Calculated results with some random noise added

monoclinic hafnium oxide (No. 14), hydrogen interstitial paired with yttrium on the hafnium site (H_{i}–Y_{Hf}) by approximate HSE06 => E_bind for Y_{Hf}× + H_{i}• -> (Y_{Hf}–H_{i})• (isolated defects minus complex) 0.13 eV